Estimated by a model fitted to DFT

According to estimated DFT-r2SCAN, vanadium migration by the interstitial mechanism in Ga2O3 (C2/m) (β-phase, charge +2) has a migration barrier of 0.94 eV. At the ML-estimated DFT-HSE06 level, a Sn–Cu defect pair (Sn(Ge)–Cuᵢ) in germanium-I shows an Eb for neutral defects (energy released on pairing) of 0 eV. At the surrogate DFT-HSE06 level, a Sn–Sr defect pair (SnZr–SrZr) in monoclinic zirconium(IV) oxide shows an Eb for EF at midgap (energy released on pairing) of 0.24 eV. At the ML-DFT-HSE06 level, an In–Na defect pair (InGa–NaGa) in zinc-blende gallium monoarsenide shows an Eb for neutral defects (energy released on pairing) of 0.06 eV. According to estimated DFT-HSE06, a K–N defect pair (KC–NC) in 4H-carborundum (P6₃mc, No. 186) (remark: shallow levels aren't counted) has an E(4+/3+) - E_VBM of 0.17 eV. According to ML-estimated DFT-r2SCAN, diffusion of Al-site Re via Al vacancies in θ-aluminum(III) oxide (charge state -4) has a migration barrier of 2.7 eV. At the surrogate DFT-HSE06 level, an As–Ca defect pair (AsO–CaHf) in monoclinic hafnium(IV) oxide (P2₁/c, No. 14) (remark: shallow levels aren't counted) shows an E(5+/3+) - E_VBM of 1.14 eV. According to ML-predicted DFT-HSE06, a N–Sc defect pair (NO–ScSi) in α-quartz silicon(IV) oxide has an Eb for neutral defects (energy released on pairing) of 1.67 eV. According to estimated DFT-HSE06, an In–H defect pair (In(Ti)–Hᵢ) in rutile (titanium(IV) oxide) (remark: shallow levels aren't counted) has an E(+/0) - E_VBM of 0.28 eV. According to estimated DFT-HSE06, a Te–Zr defect pair (TeSe–ZrW) in 2H-tungsten(IV) selenide (remark: shallow levels aren't counted) has an E(-/2-) - E_VBM of 0.6 eV. At the ML-estimated DFT-HSE06 level, a Mo–Be defect pair (Mo(Sc)–Beᵢ) in cubic scandium sesquioxide shows an Eb for (Mo(Sc)–Beᵢ)•••• from Mo(Sc)•• + Beᵢ•• (energy released on pairing) of -0.87 eV. At the ML-DFT-r2SCAN level, diffusion of Ga-site Ni via Ga vacancies in wurtzite gallium mononitride (charge state -3) shows a migration barrier of 2 eV. At the ML-predicted DFT-HSE06 level, a Be–Cu defect pair (Beᵢ–Cuᵢ) in carbon (Fd3̄m, No. 227) (remark: shallow levels aren't counted) shows an E(2+/+) - E_VBM of 1.3 eV. According to estimated DFT-HSE06, a vacancy–Mn defect pair (v(Al)–Mnᵢ) in wurtzite aluminium nitride (remark: shallow levels aren't counted) has an E(3+/2+) - E_VBM of 0.31 eV. According to ML-predicted DFT-HSE06, Ge on Sr's site next to Si on Ti's site in tetragonal SrTiO3 (I4/mcm) (remark: shallow levels aren't counted) has an E(2+/0) - E_VBM of 2.34 eV. At the estimated DFT-HSE06 level, a C–Be defect pair (C(Si)–Beᵢ) in diamond cubic elemental silicon (Fd3̄m, No. 227) shows an Eb for (C(Si)–Beᵢ)× from C(Si)× + Beᵢ× (energy released on pairing) of 0.54 eV. At the surrogate DFT-HSE06 level, La on Zr's site next to Mo on Si's site in ZrSiO4 (I41/amd) shows an Eb for (La(Zr)–Mo(Si))′ from La(Zr)′ + Mo(Si)× (energy released on pairing) of 0.24 eV. At the ML-DFT-HSE06 level, an As–Te defect pair (AsP–TeP) in zinc-blende indium monophosphide shows an Eb for EF at the VBM (energy released on pairing) of -0.04 eV. According to ML-DFT-r2SCAN, diffusion of Mg-site Mn via Mg vacancies in rock-salt magnesium monoxide (charge state 0) has a migration barrier of 2.7 eV. At the surrogate DFT-HSE06 level, a W–vacancy defect pair (WHf–VO) in hafnium zirconate (Pc, No. 7) (an ordered alloy) (remark: shallow levels aren't counted) shows an E(2-/4-) - E_VBM of 5 eV. At the surrogate DFT-HSE06 level, an As–Y defect pair (AsGa–YGa) in zinc-blende gallium monophosphide shows an Eb for neutral defects (energy released on pairing) of 0.26 eV. According to ML-estimated DFT-r2SCAN, diffusion of O-site Se via O vacancies in bixbyite yttrium sesquioxide (charge state 0) has a migration barrier of 2.86 eV. According to estimated DFT-HSE06, Ti migration by the interstitial mechanism in ZnSe (F-43m) (zinc-blende, charge +2) has a migration barrier of 1.25 eV. According to ML-predicted DFT-HSE06, a B–Ca defect pair (BSi–CaSi) in beta-trisilicon tetranitride (P6₃/m, No. 176) has an Eb for (B(Si)–Ca(Si))′′ from B(Si)′ + Ca(Si)′ (energy released on pairing) of 0.4 eV. At the ML-DFT-r2SCAN level, diffusion of Ge-site Mn via Ge vacancies in rutile germanium(IV) oxide (charge state -1) shows a migration barrier of 3.02 eV. According to surrogate DFT-r2SCAN, diffusion of N-site Au via N vacancies in rock-salt titanium(III) nitride has a migration barrier of 3.42 eV. At the ML-DFT-HSE06 level, a Cl–Sn defect pair (ClS–SnMo) in molybdenite (moly disulfide) (P6₃/mmc, No. 194) (remark: shallow levels aren't counted) shows an E(0/-) - E_VBM of 0.16 eV. According to ML-estimated DFT-HSE06, a Fe–Fe defect pair (Fe(In)–Feᵢ) in bixbyite diindium trioxide (Ia3̄, No. 206) has an Eb for (Fe(In)–Feᵢ)• from Fe(In)× + Feᵢ• (energy released on pairing) of 0.92 eV. At the ML-estimated DFT-HSE06 level, a C–Fe defect pair (C(N)–Feᵢ) in h-boron nitride (P6₃/mmc, No. 194) shows an Eb for (C(N)–Feᵢ)× from C(N)′ + Feᵢ• (energy released on pairing) of 2.18 eV. According to ML-estimated DFT-HSE06, a Se–H defect pair (Se(S)–Hᵢ) in zinc-blende ZnS (F4̄3m, No. 216) has an Eb for (Se(S)–Hᵢ)′ from Se(S)× + Hᵢ′ (energy released on pairing) of 0.22 eV. According to ML-DFT-r2SCAN, Wᵢ diffusion in ordered crystalline indium gallium zinc oxide (charge state +3) has a migration barrier of 1.24 eV. According to estimated DFT-HSE06, a Mg–vacancy defect pair (MgIn–VAs) in CuAu-I ordered InGaAs₂ (P4̄m2, No. 115) (an ordered alloy) has an Eb for EF at the VBM (energy released on pairing) of 0.52 eV.